- Na₃GaP₂ (Ibam, no. 72): ML-r2SCAN electronic contribution to the dielectric constant 6.49
- SrCaMnSe₃ (Cmcm, no. 63): ML-HSE06 electronic contribution to the dielectric constant 5.20
- La₃Si₂BiO₁₀ (P6₃cm, no. 185): ML-HSE06 electronic contribution to the dielectric constant 3.62
- Cu₄FeAl₃O₈ (P2/m, no. 10): ML-HSE06 electronic contribution to the dielectric constant 4.97
- Li₅Pt₂H₉ (I4/mcm, no. 140): ML-HSE06 electronic contribution to the dielectric constant 4.89
- La₃GaO₆ (Cmc2₁, no. 36): ML-HSE06 electronic contribution to the dielectric constant 3.78
- MgSiF₆ (magnesium silicofluoride) (Fm-3m, no. 225): ML-r2SCAN high-frequency dielectric constant ε∞ (r2SCAN) 1.86
- CuBe2BS4 (Pnma): ML-r2SCAN high-frequency dielectric constant ε∞ (r2SCAN) 6.22
- TlTeF (Pnma): ML-r2SCAN and r2SCAN+rVV10 electronic contribution to the dielectric constant 8.2
- SrVSiO5 (C2/c): ML-HSE06 electronic contribution to the dielectric constant 4.13
- BaYCuTe₂Se (Cmcm, no. 63): ML-r2SCAN and r2SCAN+rVV10 electronic contribution to the dielectric constant 7.87
- RhAsO₃ (Pnn2, no. 34): ML-r2SCAN electronic contribution to the dielectric constant 6.78
- Cd₂TeSe (P-4m2, no. 115): ML-r2SCAN high-frequency dielectric constant ε∞ (r2SCAN) 7.11
- C₁₆H₁₀Cl₄O₆Zn (P-1, no. 2): ML-r2SCAN high-frequency dielectric constant ε∞ (r2SCAN) 2.91
- Cs2PtCl4 (P4/mmm): ML-r2SCAN and r2SCAN+rVV10 electronic contribution to the dielectric constant 2.66
- Ac₄Gd₂N₃F₉ (C2/m, no. 12): ML-HSE06 electronic contribution to the dielectric constant 3.55
- Ra2SnO4 (I4/mmm): ML-r2SCAN high-frequency dielectric constant ε∞ (r2SCAN) 4.11
- hexagonal potassium fluorogermanate (P6₃mc, no. 186): ML-HSE06 electronic contribution to the dielectric constant 1.95
- NiAu₃O₆ (C2/c, no. 15): ML-r2SCAN+U and HSE06 electronic contribution to the dielectric constant 6.75
- MoN4O4F6 (P-1): ML-HSE06 electronic contribution to the dielectric constant 2.46
- B₄S₃O₃ (Cm, no. 8): ML-HSE06 electronic contribution to the dielectric constant 3.45
- Ni2NdTaO6 (P21/c): ML-HSE06 electronic contribution to the dielectric constant 4.61
- CsLiTeBr₆ (P312, no. 149): ML-r2SCAN and r2SCAN+rVV10 electronic contribution to the dielectric constant 3.61
- PbIn₂Te₄ (R-3m, no. 166): ML-r2SCAN and r2SCAN+rVV10 electronic contribution to the dielectric constant 10.6
- Ba3SrY2Nb2O12 (R3): ML-r2SCAN electronic contribution to the dielectric constant 4.41
- CuPt2SnO7 (P-1): ML-HSE06 electronic contribution to the dielectric constant 5.90
- C18H13BrS (P-1): ML-r2SCAN high-frequency dielectric constant ε∞ (r2SCAN) 3.30
- TaSeO₄ (I4₁md, no. 109): ML-HSE06 electronic contribution to the dielectric constant 4.42
- InBF₄ (indium(I) tetrafluoroborate) (Pnma, no. 62): ML-HSE06 electronic contribution to the dielectric constant 2.40
- CsAuSe (Cmcm, no. 63): ML-HSE06 electronic contribution to the dielectric constant 4.33
- Sr₃SiGe₂B₆Se₁₈ (Pca2₁, no. 29): ML-r2SCAN electronic contribution to the dielectric constant 6.46
- Ba₃Al₂Ge₃O₁₂ (Ia-3d, no. 230): ML-r2SCAN high-frequency dielectric constant ε∞ (r2SCAN) 3.53